ML estimates for materials that may not exist (not calculations)

Within ML-r²SCAN+rVV10 with HSE06 band edges, monolayer HfS2 on Ta(111) (remark: this method failed a lab check) is found to have an E$_{c}$ − E$_{F}$ at the interface of 0.5 eV. Within ML-r²SCAN, the (112) La$_{5}$Ge$_{2}$As surface [I4/mcm, no. 140] is found to have a work function of 2.5 eV. Within ML-r²SCAN+rVV10, Y$_{6}$GaTe$_{3}$S$_{2}$ [C2/m, no. 12] is found to have a predicted band-gap energy of 0.0 eV. Within ML-r²SCAN, Li$_{3}$FeSe$_{3}$ [P2$_{1}$/c, no. 14] is found to have a B$_{0}$ of 29 GPa. Ag$_{3}$Au$_{3}$Ta$_{2}$Se$_{8}$ [R3m, no. 160] was studied in ML-r²SCAN, where its isotopically pure average lattice thermal conductivity at 300 K (r2SCAN, BTE) equals 0.7 W/m·K. Ba3Rh8O16 [P-4m2] was studied in ML-r²SCAN, where its ΔH$_{f}$ equals -1.4 eV atom⁻¹. A dilute La solute in Ni was studied in ML-r²SCAN, where its enthalpy of solution from the pure element equals 2.2 eV. Within ML-r²SCAN, the (10$\bar{1}$) Cu$_{4}$Os$_{5}$ surface [Cc, no. 9] is found to have an E$_{surf}$ of 2.3 J/m^2. Al$_{8}$Si$_{3}$GeSe$_{3}$S [Pmc2$_{1}$, no. 26] was studied in ML-r²SCAN+rVV10, where its B$_{0}$ equals 63 GPa. Within ML-r²SCAN with HSE06 band edges, VSb2 on β-Ga2O3(001) (remark: this method failed a lab check) is found to have an E$_{c}$ − E$_{F}$ at the interface of 0.5 eV. Ccce AuSn4(110) on Pnma BaSi2O5(100) was studied in ML-r²SCAN+rVV10 with HSE06 band edges (remark: this method failed a lab check), where its E$_{c}$ − E$_{F}$ at the interface equals 2.8 eV. the interface of CaSnO$_{3}$ with KNb$_{0.25}$Sb$_{0.75}$O$_{3}$, coherently strained to (001)-oriented SrTiO$_{3}$ was studied in an ML model of a dielectric-dependent hybrid + SOC (remark: this method failed a lab check), where its conduction band lineup (second layer measured from the first layer) equals -1.5 eV.